Estimated by a model fitted to DFT

When the +3 state of the interstitial Ta atom in InGaZnO4 [P2/m] (ordered crystalline) is calculated with ML-predicted HSE06, the migration barrier is 1.2 eV.